Predictions of a model fitted to DFT for materials that may not exist (not simulated directly):

| crystal | space group | case | functional | remark | result |
|---|---|---|---|---|---|
| PbGe2O6(111) | C2/c | - | ML-r²SCAN+rVV10 | - | surface energy γ 0.94 J/m2 |
| Rb3Mg3AlTl5F17 | P21/c | - | ML-DFT-r2SCAN | - | formation energy -3.04 eV atom⁻¹ |
| CuZn(110)/MoS2 monolayer contact | - | - | ML-r²SCAN+rVV10 | - | unrelaxed work of adhesion 0.66 J/m2 |
| AgGaSeS | Cc | Ga vacancy | ML-DFT-HSE06 | further charges may be stable | ε(0/+) − Ev 0.48 eV |
| a-Si0.55Sc0.45O1.775 | - | - | ML-DFT-HSE06 | a learned potential made the glass | predicted band gap Eg including band-tail states 5.58 eV |
| Mn(AsF6)2 | I-42d | - | ML-DFT-HSE06 | - | optical dielectric constant 1.93 |
| LiSc3O5(120) | Pnma | - | ML-r²SCAN+rVV10 | - | surface energy γ 1.29 J/m2 |
| interface between crystalline AlV and a-ZrO2 | - | - | ML-DFT-r2SCAN | a learned potential made the glass | unrelaxed W_sep 2.78 J/m2 |
| Cu2Ni2Ge | P4/mbm | - | ML-DFT-r2SCAN | - | shear modulus G 52 GPa |
| Sr2Y2Se5(201) | C2/m | - | ML-r²SCAN+rVV10 | - | valence band maximum below the vacuum level 5.33 eV |
| HfO2 | P21/c | interstitial Mo atom, under the most favorable growth conditions for the defect | ML-r²SCAN with HSE06 band edges | further charges may be stable | energy of defect formation with the Fermi level at the gap centre 2.48 eV |
| Ga2AsP covered by a-Nd0.6Ta0.4O1.16N0.5 | - | - | ML-r²SCAN with hybrid band edges | a learned potential made the glass; this method failed a lab check; 4f levels left out | ΔEc (barrier for electrons) 1.02 eV |
| SrSn0.5Ge0.5O3/Ba0.5Pb0.5SnO3 on BaTiO3(001) | - | - | an ML model of a dielectric-dependent hybrid + SOC | this method failed a lab check | conduction band discontinuity ΔEc (positive if higher in Ba0.5Pb0.5SnO3) 0.24 eV |
| NaReSiO6 | F-43m | for T = 300 K | ML-DFT-r2SCAN | - | κ_lat without phonon-isotope scattering 2.29 W/mK |
| YMo2O6 | P-3c1 | (11-20) surface | ML-DFT-r2SCAN | - | surface energy γ 1.09 J/m2 |
| PtTe2Ga3 | P-31m | - | ML-DFT-r2SCAN | - | formation energy -0.42 eV atom⁻¹ |